These calculated values have been blurred a little, so none is exact.

We consider N on O's site next to Sc on Zr's site in monoclinic ZrO2 (P21/c), for which the approximate r2SCAN E(d = 3.88 Å) − E(nearest pair) for q = -2 (lowest found) is -0.11 eV.
When N on O's site next to Si on Ge's site in rutile GeO2 (P42/mnm) is treated with approximate r2SCAN, the E(d = 4.41 Å) − E(nearest pair) for q = -1 (lowest found) is about -0.2 eV.
We consider the (N(O)–Sc(Zr)) defect complex in monoclinic zirconium dioxide (P21/c), for which the approximate r2SCAN E(d = 4.27 Å) − E(nearest pair) for q = -2 (lowest found) is -0.1 eV.
Note on the (Ge(Si)–P(Si)) defect complex in diamond cubic silicon: E(d = 5.45 Å) − E(nearest pair) for q = +1 (lowest found) with approximate r2SCAN is about -0.25 eV.
For the (F(O)–La(Hf)) defect complex in m-hafnia, we find the approximate r2SCAN E(d = 4.28 Å) − E(nearest pair) for q = 0 (lowest found) to be 0.4 eV.
The approximate r2SCAN result for the E(d = 4.56 Å) − E(nearest pair) for q = -1 (lowest found) of Ag on Zn's site next to Mg on Zn's site in wurtzite ZnO (P63mc) is about -0.06 eV.
For the E(d = 5.67 Å) − E(nearest pair) for q = +1 (lowest found) of the (As(Ga)–Zn(Ga)) defect complex in zinc-blende gallium(III) arsenide, approximate r2SCAN yields 0.1 eV.
Checked the approximate r2SCAN E(d = 4.55 Å) − E(nearest pair) for q = -2 (lowest found) for the (N(O)–N(O)) defect complex in zircon (ZrSiO4) and got about -0.34 eV.
For the E(d = 4.92 Å) − E(nearest pair) for q = -3 (lowest found) of the (C(O)–In(Hf)) defect complex in m-hafnia, approximate r2SCAN yields 0.2 eV.
Method: approximate r2SCAN; property: E(d = 5.31 Å) − E(nearest pair) for q = -1 (lowest found); structure: Al on Y's site next to Ca on Y's site in cubic Y2O3 (Ia-3); value: 0.3 eV.
For Ga on Zn's site next to In on Zn's site in wurtzite ZnO (P63mc), the E(d = 4.56 Å) − E(nearest pair) for q = +2 (lowest found) expected from approximate r2SCAN is -0.2 eV.
The E(d = 3.97 Å) − E(nearest pair) for q = -2 (lowest found) that approximate r2SCAN assigns to the (Be(B)–C(As)) defect complex in cubic boron arsenide (F-43m) is 0.33 eV.
Entry for the (Zn(Ga)–Zn(Ga)) defect complex in CuAu-I ordered In0.5Ga0.5As (ordered alloy structure): approximate r2SCAN E(d = 5.87 Å) − E(nearest pair) for q = -2 (lowest found) = about -0.2 eV.
Property: E(d = 3.93 Å) − E(nearest pair) for q = -2 (lowest found); system: the (N(O)–N(O)) defect complex in cubic yttria; approximate r2SCAN value: -0.12 eV.
